Neural-network predictions for real and hypothetical materials:

| Compound | Symmetry | System | Method | Migration energy barrier [eV] |
|---|---|---|---|---|
| SnSr$_{2}$Ge$_{2}$ | P4/mbm | strontium vacancy (V$_{Sr}$) diffusion, path: the easiest | ML-r2SCAN on a learned potential's paths | 1.05 |